Q: What does ML-r²SCAN give for a CdV/amorphous HfO2 stack, with 2 interfacial O atoms per nm² (remark: a learned potential made the glass)?
A: The unrelaxed work of separation is 1.98 J/m².

Task: estimate the ML-r2SCAN+rVV10 result for Ta24.2Al6.1O69.7 glass (remark: a learned potential made the glass).
Answer: elastic modulus (E) 93 GPa

Task: estimate the ML-r²SCAN result for Ca2ZnSe3 (space group Cc) (at 300 K).
Answer: κ_lat without phonon-isotope scattering 1.58 W m⁻¹ K⁻¹

Q: What does ML-r2SCAN with HSE06 band edges give for a hydrogen interstitial defect in BeSiN2 (space group Pna2_1) (in the growth that favours it most) (remark: further charges may be stable)?
A: The energy of defect formation with the Fermi level at the gap centre is 2.79 eV.

Task: estimate the ML-r2SCAN+rVV10 with HSE06 band edges result for R-3c GaF3(0001) on R-3m MgAl2Se4(0001).
Answer: valence band lineup (GaF3 measured from MgAl2Se4) -6.57 eV

Q: What does ML-r²SCAN give for Be12CoP4Pd15W (space group P-62m)?
A: The bulk elastic modulus is 180 GPa.

Q: What does ML-r2SCAN+rVV10 with HSE06 band edges give for the PrOBr (001) [P4/nmm]/TiO2 (100) [P4_2/mnm] heterojunction (remark: 4f levels left out)?
A: The valence band lineup (PrOBr measured from TiO2) is 0.65 eV.

Q: What does ML-r²SCAN give for a K2Au3Si4O8(11-21) slab (space group P6/mmm)?
A: The γ_surf is 0.63 J/m².

Q: What does ML-r2SCAN+rVV10 with HSE06 band edges give for the InBr (010) [Cmcm]/NaBr (100) [Fm-3m] heterojunction?
A: The valence band lineup (InBr measured from NaBr) is 2.44 eV.

Q: What does ML-PBEsol give for Ta4Ti8Mn3Ir6 (space group Pm)?
A: The ΔE_f is -0.62 eV/atom.

Task: estimate the ML-r²SCAN result for Rh2Ge on InAs(110).
Answer: interfacial energy γ 0.72 J/m²

Task: estimate the ML-PBEsol result for the scandium hafnium nitride Sc4HfN5 (space group I4/mmm).
Answer: ρ(300 K) 14.1 μΩ·cm

Q: What does ML-r2SCAN+rVV10 give for Sr (001)/SrMoO4 (001) (remark: this method failed a lab check)?
A: The work of separation (WoS) is 1.04 J/m².

Task: estimate the ML-HSEsol result for CaZn3Se4 (space group I-42m).
Answer: clamped-ion dielectric permittivity ε(∞) 5.44

Task: estimate the ML-r²SCAN result for KTi2AgRhF13 (space group P2_1) (remark: without LO-TO splitting).
Answer: highest phonon wavenumber at q = 0 (without LO–TO splitting) 686 cm⁻¹

Q: What does ML-r2SCAN+rVV10 give for Nb(110) on Ni2Si(100) (Co2Si structure) (remark: this method failed a lab check)?
A: The work of separation (WoS) is 4.33 J/m².